# Values estimated by a neural network for materials that may not exist (not simulated directly)

When amorphous Ge10As47Sb7Te36 is calculated with ML-r2SCAN+rVV10 (remark: a learned potential made the glass), the formation energy is 0.09 eV per atom. We ran ML-r2SCAN+rVV10 on amorphous Ti42In6Ge39Te13 (remark: a learned potential made the glass) and found that its formation energy is -0.31 eV per atom. We ran ML-r2SCAN+rVV10 on amorphous Si57Ba25Al12B6 oxynitride with 72% N (remark: a learned potential made the glass) and found that its formation energy is -1.71 eV per atom. We ran ML-r2SCAN+rVV10 on amorphous Ta92P4Zn4 oxide (remark: a learned potential made the glass) and found that its formation energy is -2.97 eV per atom. We ran ML-r2SCAN+rVV10 on amorphous (Ta2O5)0.7(La2O3)0.3 (remark: a learned potential made the glass) and found that its formation energy is -3.28 eV per atom. We ran ML-r2SCAN+rVV10 on amorphous Al48Sr36Si16 oxynitride with 5% N (remark: a learned potential made the glass) and found that its formation energy is -3.14 eV per atom. We ran ML-r2SCAN+rVV10 on amorphous Ti69Si31 oxide (remark: a learned potential made the glass) and found that its formation energy is -3.17 eV per atom. When amorphous La21As79 is calculated with ML-r2SCAN+rVV10 (remark: a learned potential made the glass), the formation energy is -0.63 eV per atom. We ran ML-r2SCAN+rVV10 on amorphous In91Ca5Zr4 oxide (remark: a learned potential made the glass) and found that its formation energy is -1.92 eV per atom. When amorphous H48Si47N5 at 2.000 g/cm³ is calculated with ML-r2SCAN+rVV10 (remark: a learned potential made the glass), the formation energy is 0.09 eV per atom. We ran ML-r2SCAN+rVV10 on amorphous Mo72Mg28 oxide (remark: a learned potential made the glass) and found that its formation energy is -2.44 eV per atom. When amorphous (Y2O3)0.55(Nb2O5)0.26(La2O3)0.19 is calculated with ML-r2SCAN+rVV10 (remark: a learned potential made the glass), the formation energy is -3.59 eV per atom. We ran ML-r2SCAN+rVV10 on amorphous (ZnO)0.54(WO3)0.25(PbO)0.11(MgO)0.1 (remark: a learned potential made the glass) and found that its formation energy is -1.96 eV per atom. We ran ML-r2SCAN+rVV10 on amorphous Ga4Se62S34 (remark: a learned potential made the glass) and found that its formation energy is 0.05 eV per atom. When amorphous Si24Sb12Se64 is calculated with ML-r2SCAN+rVV10 (remark: a learned potential made the glass), the formation energy is -0.34 eV per atom. When amorphous Si46Se31In23 is calculated with ML-r2SCAN+rVV10 (remark: a learned potential made the glass), the formation energy is -0.17 eV per atom. When amorphous Ge11As44Sb9Te36 is calculated with ML-r2SCAN+rVV10 (remark: a learned potential made the glass), the formation energy is 0.09 eV per atom. When amorphous Si50Al34Hf16 oxynitride with 77% N is calculated with ML-r2SCAN+rVV10 (remark: a learned potential made the glass), the formation energy is -1.67 eV per atom. When amorphous (Sc2O3)0.645(B2O3)0.173(GeO2)0.182 is calculated with ML-r2SCAN+rVV10 (remark: a learned potential made the glass), the formation energy is -3.34 eV per atom. When amorphous Ni13Si58B5H24 (density 2.218 g/cm³) is calculated with ML-r2SCAN+rVV10 (remark: a learned potential made the glass), the formation energy is 0.10 eV per atom. We ran ML-r2SCAN+rVV10 on amorphous (MgO)0.824(Ta2O5)0.176 (remark: a learned potential made the glass) and found that its formation energy is -3.01 eV per atom. We ran ML-r2SCAN+rVV10 on amorphous Si62Zr23Ca15 oxide (remark: a learned potential made the glass) and found that its formation energy is -3.19 eV per atom. When amorphous Co37Fe19P44 is calculated with ML-DFT-r2SCAN (remark: a learned potential made the glass), the formation energy is -0.24 eV per atom. We ran ML-r2SCAN+rVV10 on amorphous As65Ti19Nb16 oxide (remark: a learned potential made the glass) and found that its formation energy is -2.07 eV per atom. When amorphous Ge17As17Te34S32 is calculated with ML-r2SCAN+rVV10 (remark: a learned potential made the glass), the formation energy is -0.06 eV per atom. We ran ML-r2SCAN+rVV10 on amorphous (Nb2O5)0.56(Ta2O5)0.44 (remark: a learned potential made the glass) and found that its formation energy is -2.92 eV per atom. When Co63Hf17P20 glass is calculated with ML-DFT-r2SCAN (remark: a learned potential made the glass), the formation energy is -0.36 eV per atom. We ran ML-r2SCAN+rVV10 on amorphous In22Te32Se46 (remark: a learned potential made the glass) and found that its formation energy is -0.25 eV per atom. When amorphous Ba57Ta43 oxide is calculated with ML-r2SCAN+rVV10 (remark: a learned potential made the glass), the formation energy is -3.22 eV per atom. We ran ML-DFT-r2SCAN on Fe80Co5P15 glass (remark: a learned potential made the glass) and found that its formation energy is -0.06 eV per atom. When amorphous Ag64Si10Te26 is calculated with ML-r2SCAN+rVV10 (remark: a learned potential made the glass), the formation energy is 0.05 eV per atom. When amorphous W78Hf6N16 is calculated with ML-DFT-r2SCAN (remark: a learned potential made the glass), the formation energy is 0.17 eV per atom.